To the reader: each result here is what a machine-learned model estimates the named functional would give, not a calculation or measurement. Some random noise has been added.

Question: For a single aluminum interstitial sitting between the W₅Si₃ (W5Si3 type) film and the Si(111) surface (remark: an idealized interface), what is the best-site segregation energy (interface minus semiconductor interior) in ML-estimated r2SCAN? Answer: -2.2 eV.
For the binding energy of the complex (positive means attraction) for neutral pair from neutral constituents of the (Zn_i–Sc_i) defect complex in zinc-blende indium phosphide (#216), ML-estimated HSE06 yields about 0.30 eV.
[ML-estimated HSE06] The complex binding energy for neutral pair from neutral constituents (energy released on pairing) for Be on Y's site next to Na on Y's site in cubic Y2O3 (Ia-3) is 0.0 eV.
In the case of the (S_O + Sr_In) complex in bixbyite indium oxide, the complex binding energy (positive = bound) for neutral pair from neutral constituents from ML-estimated HSE06 is 0.0 eV.
If you need the pairing energy (positive if bound) for neutral pair from neutral constituents for a zinc dopant on a germanium site next to a magnesium dopant on a silicon site in zinc-blende Si0.5Ge0.5 (chemically ordered alloy), ML-estimated HSE06 gives 1.44 eV.
Method: ML-estimated HSE06; property: binding energy of the complex (positive means attraction) for neutral defects; structure: Br on Si's site next to interstitial vanadium in diamond cubic Si (Fd-3m); value: 1.9 eV.
Applied to the Ni(111)/ilmenite-type ZnTiO₃(0001) stack with 1/4 ML of chromium between the layers (remark: not checked against measurements), ML-estimated r2SCAN gives the relaxed separation work (lower of the values for leaving the impurity on the film or on the substrate) as 2.2 J/m².
ML-estimated HSE06 total vacancy-dopant binding energy for a single CN2V defect in diamond-cubic Ge (remark: all defects neutral): about 3.6 eV.
Our ML-estimated r2SCAN estimate of the energy of segregation (dopant at the optimal interface site minus dopant in the semiconductor) for the selenium-on-Si substitution located at the Si(110)/YC₂ (relaxed from COD 1532420) boundary (remark: an idealized interface) is about -2.7 eV.
Checked the ML-estimated HSE06 pair binding energy for neutral pair from neutral constituents (positive = bound) for the Al-Ge pair (Alᵢ–Ge_B) in hexagonal boron nitride and got about 4.8 eV.
At the ML-estimated r2SCAN+rVV10 level, the relaxed adhesion energy (work per area to split the interface, minimized over which surface keeps the impurity) for La(111) on CrB-type TaB(111) with oxygen at an areal density of 13.8 nm^-2 trapped beneath the film (remark: this method has passed no lab check, and failed one on pairs that react) is about 1.3 J/m².
ML-estimated r2SCAN+rVV10 | rock salt-type TiC(001) covered first with magnesium at an areal density of 8.0 nm^-2 and then with Sr(001) (remark: this method has passed no lab check, and failed one on pairs that react) | separation energy per unit area (after relaxation, impurity kept on the side that minimizes the energy) | 1.2 J/m²
Density functional theory with ML-estimated r2SCAN puts the minimum segregation energy (interface minus semiconductor interior, at the most favourable site) for the Bi_Si substitutional defect at the junction of MoNi₄ (relaxed from COD 1523776) and Si(111) (remark: an idealized interface) at about -1.14 eV.
For the Co(0001)/HfO₂(001) (tetragonal zirconia type) stack with 3.1 atoms/nm² of sulfur between the layers (remark: not checked against measurements), we find the ML-estimated r2SCAN relaxed adhesion energy (work per area to split the interface, minimized over which surface keeps the impurity) to be about 0.4 J/m².
Estimated segregation energy (final minus initial energy as the dopant leaves the semiconductor interior for the best interface site) for the Nb₃Ge/Si(001) heterointerface hosting the C_Si substitutional defect (remark: an idealized interface) (ML-estimated r2SCAN): -0.5 eV.
